Neural-network predictions for possibly hypothetical materials.

formula, space group, case, method, remark, result
LiSr3OsO6, "R-3c, #167", -, ML-HSE06 hybrid DFT, -, estimated E_gap 2.8 eV
Ag2MgSiTeS3, "Cm, #8", Ag vacancy, ML-r²SCAN with HSE06 band edges, further charges may be stable, charge-state transition level (0/-) referenced to the VBM 0.1 eV